Formula & Symmetry & Method & Remark & top zone-centre optical mode [cm-1] \\
\hline
strontium lutetium oxide & Fd$\bar{3}$m, No. 227 & ML-r²SCAN & without LO-TO splitting & 583 \\